formula & method & remark & n-type Schottky barrier height [eV] \\
\hline
Ag(111)/monolayer MoTe2 & ML-r2SCAN+rVV10 with HSE06 band edges & this method failed a lab check & 0.42 \\
monolayer PbI2 on Pd(111) & ML-r2SCAN+rVV10 with HSE06 band edges & this method failed a lab check & 0.66 \\
NiSi2(111)/monolayer arsenene & ML-r2SCAN+rVV10 with HSE06 band edges & this method failed a lab check & 0.75 \\
TiTe2/monolayer Sb2Te3 & ML-r2SCAN+rVV10 with HSE06 band edges & this method failed a lab check & 0.39 \\
monolayer ZrNCl on VN(100) & ML-r2SCAN+rVV10 with HSE06 band edges & this method failed a lab check & 0.09 \\
VN(100)/monolayer h-BN & ML-r2SCAN+rVV10 with HSE06 band edges & this method failed a lab check & 2.41 \\
PdBi2/monolayer SnSe & ML-r2SCAN+rVV10 with HSE06 band edges & this method failed a lab check & 0.60 \\
Mg(0001)/monolayer SnSe & ML-r2SCAN+rVV10 with HSE06 band edges & this method failed a lab check & 0.47 \\
Ni(100)/monolayer WSSe (S side down) & ML-r2SCAN+rVV10 with HSE06 band edges & this method failed a lab check & 0.70 \\
monolayer MoS2 on Sb(0001) & ML-r2SCAN+rVV10 with HSE06 band edges & this method failed a lab check & 0.21 \\
monolayer BiOBr on TiS2 & ML-r2SCAN+rVV10 with HSE06 band edges & this method failed a lab check & 1.07 \\
Ni(100)/monolayer PdS2 & ML-r2SCAN+rVV10 with HSE06 band edges & this method failed a lab check & 0.80 \\
Cu(100)/monolayer GeSe & ML-r2SCAN+rVV10 with HSE06 band edges & this method failed a lab check & 0.81 \\
PdBi2/monolayer PdSe2 & ML-r2SCAN+rVV10 with HSE06 band edges & this method failed a lab check & 0.62 \\
Cu(100)/monolayer antimonene & ML-r2SCAN+rVV10 with HSE06 band edges & this method failed a lab check & 0.74 \\
monolayer ZrS2 on Zr(10-10) & ML-r2SCAN+rVV10 with HSE06 band edges & this method failed a lab check & 0.61 \\
monolayer ZrNCl on TaSe2 & ML-r2SCAN+rVV10 with HSE06 band edges & this method failed a lab check & 0.99 \\
IrTe2/monolayer ZrS2 & ML-r2SCAN+rVV10 with HSE06 band edges & this method failed a lab check & 0.30 \\
Nb2CS2/monolayer PtSe2 & ML-r2SCAN+rVV10 with HSE06 band edges & this method failed a lab check & 1.39 \\
ZrC(100)/monolayer GaS & ML-r2SCAN+rVV10 with HSE06 band edges & this method failed a lab check & 0.35 \\
ZrSiTe/monolayer Bi2Se3 & ML-r2SCAN+rVV10 with HSE06 band edges & this method failed a lab check & -0.40 \\
PdTe2/monolayer MoS2 & ML-r2SCAN+rVV10 with HSE06 band edges & this method failed a lab check & 0.65 \\
HfSiS/monolayer WSSe (S side down) & ML-r2SCAN+rVV10 with HSE06 band edges & this method failed a lab check & 0.79 \\
NbS2/monolayer ZrSe2 & ML-r2SCAN+rVV10 with HSE06 band edges & this method failed a lab check & 1.05 \\
Mg(0001)/monolayer α-In2Se3 (octahedral In down) & ML-r2SCAN+rVV10 with HSE06 band edges & this method failed a lab check & -0.30 \\
RuO2(110)/monolayer SnS & ML-r2SCAN+rVV10 with HSE06 band edges & this method failed a lab check & 1.25 \\
HfTe2/monolayer PbI2 & ML-r2SCAN+rVV10 with HSE06 band edges & this method failed a lab check & 0.64 \\
Tl(0001)/monolayer arsenene & ML-r2SCAN+rVV10 with HSE06 band edges & this method failed a lab check & 0.49 \\
PdTe2/monolayer ZrSe3 & ML-r2SCAN+rVV10 with HSE06 band edges & this method failed a lab check & 0.41 \\
Bi(01-12)/monolayer Bi2Te3 & ML-r2SCAN+rVV10 with HSE06 band edges & this method failed a lab check & -0.65 \\
IrTe2/monolayer HfSe2 & ML-r2SCAN+rVV10 with HSE06 band edges & this method failed a lab check & 0.30 \\
NbSe2/monolayer HfSe2 & ML-r2SCAN+rVV10 with HSE06 band edges & this method failed a lab check & 0.88 \\